Machine-learning estimates for possibly hypothetical materials (not first-principles results).

ML-r2SCAN+rVV10 run on orthorhombic Sc₂O₂BrCl (Pmm2, no. 25) finished: mh* = 1.30 m₀
ML-r2SCAN+rVV10 run on tetragonal La₅KSe₈ (I-4, no. 82) finished: mh* = 1.07 m₀
ML-DFT (r2SCAN) run on monoclinic Li₉In₂GaF₁₈ (C2/c, no. 15) finished: mh* = 16.0 m₀
ML-r2SCAN+rVV10 run on trigonal Rb₂Pr₂NpTe₆ (P-3m1, no. 164) finished: mh* = 1.19 m₀